the HoMg (100) [Pm-3m]/RuO₂ (100) [P4₂/mnm] interface was studied in ML-r²SCAN+rVV10 (remark: this method failed a lab check), where its work of separation equals 6.43 J/m².